Estimates for ideal, clean interfaces

surrogate r2SCAN+rVV10 run on I41/amd MoB(001) on Fm-3m Ar(111) (remark: this method failed a lab check: work of separation) finished: ideal work of separation = 0.26 J/m^2
surrogate r2SCAN+rVV10 run on V3B2(100) [P4/mbm] on NbAu2(11-20) [P6/mmm] finished: ideal work of separation = 4.53 J/m^2
surrogate r2SCAN+rVV10 run on Cu(100) [Fm-3m] on Cu3Au(111) [Pm-3m] finished: ideal work of separation = 3.12 J/m^2
surrogate r2SCAN+rVV10 run on interface between La(001) and C(001) (diamond type) (remark: this method failed its lab check) finished: ideal work of separation = 3 J/m^2
surrogate r2SCAN+rVV10 run on Cu(111) [Fm-3m] on PrCuS2(001) [P21/c] (remark: this method failed a lab check: work of separation) finished: ideal work of separation = 1.25 J/m^2
surrogate r2SCAN+rVV10 run on FeRh(110) [Pm-3m] on SnSe(100) [Pnma] (remark: this method failed a lab check: work of separation) finished: ideal work of separation = 1.59 J/m^2
surrogate r2SCAN+rVV10 run on ThRh3(110) [Pm-3m] on RbAu(110) [Pm-3m] (remark: this method failed a lab check: work of separation) finished: ideal work of separation = 1.7 J/m^2
surrogate r2SCAN+rVV10 run on P6222 TaGe2(10-11) on R-3c Fe2O3(01-12) (remark: this method failed a lab check: work of separation) finished: ideal work of separation = 1.64 J/m^2
surrogate r2SCAN+rVV10 run on I4/mcm Zr2Ni(211) on I41/amd TbVO4(110) (remark: this method failed a lab check: work of separation) finished: ideal work of separation = 2.6 J/m^2
surrogate r2SCAN+rVV10 run on I4/mcm Pt3Ge(112) on Cmce BaSiN2(010) (remark: this method failed a lab check: work of separation) finished: ideal work of separation = 1.48 J/m^2
surrogate r2SCAN+rVV10 run on HfTe5(010) [Cmcm] on LiPd(10-11) [P-6m2] finished: ideal work of separation = 1.31 J/m^2
surrogate r2SCAN+rVV10 run on NbIr(100) [P4/mmm] on FeSe2(101) [Pnnm] (remark: this method failed a lab check: work of separation) finished: ideal work of separation = 2.79 J/m^2